Machine-learning estimates, not calculations

| Formula | Theory | Remark | Result |
|---|---|---|---|
| TiSi(001) on a BaSnF₆(112̄0) substrate | ML-estimated r2SCAN+rVV10 | this method failed a lab check: work of separation | separation work 1 J m-2 |
| hexagonal Co(101̄0) on a Ru₄Si₃(001) substrate | ML-estimated r2SCAN+rVV10 | - | separation work 4.83 J m-2 |
| V(110) on NiSi(011) (MnP structure) | ML-estimated r2SCAN+rVV10 | this method has passed no lab check, and failed one on pairs that react | ideal work of separation (W_sep) 4.41 J m-2 |
| NbRh₃(100) on a Cu₂ZnSiTe₄(001) substrate | ML-estimated r2SCAN+rVV10 | this method failed a lab check: work of separation | separation work 2.24 J m-2 |